Estimated by a model fitted to DFT

Q: What does estimated r2SCAN+rVV10 give for TiSi2 (111) [Fddd] deposited on InSb (110) [F-43m] (remark: this method failed a lab check: work of separation)?
A: The W_sep is 0.93 J m⁻².

Q: What does estimated r2SCAN+rVV10 give for NbAs (001) [I41md] deposited on SmRh (111) [Pm-3m]?
A: The W_sep is 3.5 J m⁻².

Task: estimate the estimated r2SCAN+rVV10 result for FeNi3 (100) [Pm-3m] deposited on NaI (100) [Fm-3m] (remark: this method failed a lab check: work of separation).
Answer: W_sep 0.66 J m⁻²

Q: What does estimated r2SCAN+rVV10 give for InTe (100) [Fm-3m] deposited on Cu (111) [Fm-3m]?
A: The W_sep is 1.49 J m⁻².

Task: estimate the estimated r2SCAN+rVV10 result for MoB2 (10-14) [R-3m] deposited on Ba2TiO4 (001) [P21/c] (remark: this method failed a lab check: work of separation).
Answer: W_sep 1.41 J m⁻²

Q: What does estimated r2SCAN+rVV10 give for YSe (100) [Fm-3m] deposited on AlSb (110) [F-43m] (remark: this method failed a lab check: work of separation)?
A: The W_sep is 0.82 J m⁻².

Task: estimate the estimated r2SCAN+rVV10 result for CuAu (101) [P4/mmm] deposited on LaZn (110) [Pm-3m].
Answer: W_sep 2.53 J m⁻²

Task: estimate the estimated r2SCAN+rVV10 result for W (111) [Pm-3n] deposited on TiAl3 (101) [I4/mmm].
Answer: W_sep 4.92 J m⁻²

Q: What does estimated r2SCAN+rVV10 give for Ti5Al2C3 (0001) [R-3m] deposited on YIr2 (110) [Fd-3m]?
A: The W_sep is 4.81 J m⁻².

Task: estimate the estimated r2SCAN+rVV10 result for Fm-3m NaCl(100) on Pnma Bi2S3(100).
Answer: W_sep 0.23 J m⁻²

Q: What does estimated r2SCAN+rVV10 give for Cu3Au(111) on BaO-ended BaSnO3(001) (cubic perovskite structure) (remark: this method failed a lab check: a work of adhesion's change between two substrates)?
A: The W_sep is 0.87 J m⁻².

Q: What does estimated r2SCAN+rVV10 give for Fe3Si (100) [Fm-3m] deposited on LaAlO3 (110) [Pm-3m] (remark: this method failed a lab check: work of separation)?
A: The W_sep is 1.86 J m⁻².